Machine-learning estimates for known or invented materials.

Within an ML model of the study of adsorption in HSE06+D4 (starting from r²SCAN's structures), the (100) surface of Rb4Cu4Ag4Ge3SiAs4 in P4mm is found to have a CH<sub>3</sub> adsorption energy (HSE06+D4) of 0.5 eV. Within ML-RPBE, the (001) surface of MgLiSb in P4/nmm is found to have a DFT-RPBE adsorption energy E<sub>ads</sub> of H of 1.3 eV. Within ML-RPBE, a (1 1 2)-oriented CaTbNa<sub>2</sub> surface in P4/mmm, tetragonal is found to have a DFT-RPBE adsorption energy E<sub>ads</sub> of N of -1.8 eV. Within an ML model of the study of adsorption in HSE06 (starting from r²SCAN's structures), a (1 0 0)-oriented AuScP<sub>2</sub>Se<sub>6</sub> surface in Pbca, orthorhombic is found to have a HSE06 adsorption energy of CO of -0.2 eV.